Crystal, Space group, Method, Predicted energy band gap [eV]
InCrNbO7, P3, ML-DFT-HSE06, 3.45
Ca1 I3 Rb1, "P63cm, #185", ML-DFT-HSE06, 4.75
Br1 Li1, "P63mc, #186", ML-evGW0, 8.31
AlGa5TeP5, P-43m, ML-G0W0 with spin-orbit coupling, 0.45
Al1 Cs3 S8 Sn2 Zn2, "P422, #89", ML-DFT-HSE06, 2.92
Zn9Sb2Ir3Au6, Cmmm, ML-DFT-HSE06, 0.00
Co3(TeO3)3·H2O, "P-1, #2", ML-DFT-HSE06, 3.89
Cl1 La1 O3 Si1, "P-62c, #190", ML-HSE06 with spin-orbit coupling, 6.61